Q: What does ML-r2SCAN give for AsP3O9 [Cc, #9]?
A: The elastic constant (C44) is 25.9 GPa.

Task: estimate the ML-r²SCAN+U result for Ta2O3 [Iba2, #45].
Answer: elastic constant (C44) 115.1 GPa